Surrogate-model predictions

Q: What does ML-predicted HSE06 give for Te on O's site next to Zr on Ga's site in β-Ga2O3 in C2/m?
A: The E_bind (Te_{O}^{4+} + Zr_{Ga}^{+} ⇌ (Te_{O}–Zr_{Ga})^{5+}, positive means attraction) is -1.2 eV.